Estimated by a model fitted to DFT

ML-predicted hybrid DFT (HSE06) predicts that diffusion of Al-site Fe via Al vacancies in θ-aluminium oxide (2- charge state) has a migration barrier of 2.8 eV.
ML-DFT (r2SCAN) gives diffusion of Si-site Mn via Si vacancies in 4H-carborundum (2- charge state) a migration barrier of 3.35 eV.
ML-estimated hybrid DFT (HSE06) predicts that interstitial Bi diffusion in zinc-blende indium(III) phosphide (3+ charge state) has a migration barrier of 1.49 eV.
ML-predicted DFT (r2SCAN) predicts that diffusion of Al-site Ba via Al vacancies in fcc aluminium has a migration barrier of 1.49 eV.
estimated DFT (r2SCAN) predicts that Se migration by the interstitial mechanism in C (Fd-3m) (diamond-cubic, charge +1) has a migration barrier of 4.84 eV.
ML-predicted hybrid DFT (HSE06) gives interstitial Y diffusion in tetragonal zirconium oxide (3+ charge state) a migration barrier of 2.39 eV.
estimated DFT (r2SCAN) gives interstitial N diffusion in rhombohedral lanthanum aluminum oxide (3- charge state) a migration barrier of 1.72 eV.
ML-predicted DFT (r2SCAN) gives Mn migration by the interstitial mechanism in GaP (F-43m) (zinc-blende, charge +1) a migration barrier of 0.58 eV.